All values below are estimates from a machine-learned model of what the named method would give, not calculations or measurements. Some random noise has been added.

For one Ni atom in an interstitial position held at the vacancy-centred As2V cluster in diamond-cubic Ge, we find the ML-estimated HSE incremental binding energy (separate cluster and interstitial minus the combined complex, all neutral) to be about 2.8 eV.
Turning to a monovacancy with two Se substituted in its first shell in diamond-cubic germanium after capturing the Co interstitial, the ML-estimated HSE trap binding energy (last interstitial only, all species neutral, positive if trapped) amounts to about 2.5 eV.
For reference, the ML-estimated HSE binding energy (positive if they attract) (between neutral defects) for O_{i}–Al_{Ge} in zinc-blende SiGe (long-range-ordered alloy) is about 1.19 eV.
If you need the E_bind (neutral defects, positive if bound) for a phosphorus–gold defect pair (P_Ge–Au_i) in Ge, ML-estimated HSE gives 0.3 eV.
ML-estimated HSE | H on Ge's site next to interstitial Co in zinc-blende SiGe (F-43m, an ordered alloy) | binding energy (positive if they attract) (between neutral defects) | about 3.69 eV
The entry for substitutional Pt complexed with substitutional Zr in diamond cubic elemental silicon records the ML-estimated HSE binding energy of the complex (> 0 is attractive) for neutral pair from neutral constituents as about 1.3 eV.
When Bi on Si's site next to interstitial Na in diamond cubic Si (Fd-3m) is treated with ML-estimated HSE, the complex binding energy (neutral defects, energy cost of separating the pair) is 0.5 eV.
